# Properties predicted by machine learning

cubic O3 Ru1 (Pm-3n), (321) facet
functional: ML-RPBE
energy of adsorption of OH (GGA-RPBE): 1.38 eV

rhombohedral Ag1 Ni1 (R-3m), (01-12) facet
functional: ML-RPBE
Ead of O using RPBE: 0.73 eV

hexagonal Eu1 In2 P2 (P63/mmc), (20-21) facet
functional: ML-r²SCAN
H adsorption energy (r2SCAN): -0.40 eV

ScCoPt5Zn (P4/mmm), (112) surface
functional: an ML model of the study of adsorption in HSE06 (starting from r2SCAN's structures)
adsorption energy E_ads of CO calculated with the HSE06 hybrid functional: -1.85 eV

monoclinic C1 Pt3 Te1 (P21), (001) facet
functional: ML-r²SCAN
O adsorption energy (r2SCAN): 1.75 eV

monoclinic Fe1 Ni1 S4 (P21/c), (101) facet
functional: ML-r²SCAN
H adsorption energy (r2SCAN): -0.13 eV

orthorhombic As1 Bi1 Pd4 (Pnma), (001) facet
functional: an ML model of the study of adsorption in HSE06 (starting from r2SCAN+rVV10's structures)
HSE06-calculated hydrogen adsorption energy ΔE_H: -0.25 eV

tetragonal Al3 Ge1 Na1 (P4/nmm), (102) facet
functional: ML-RPBE
Ead of N using RPBE: -0.68 eV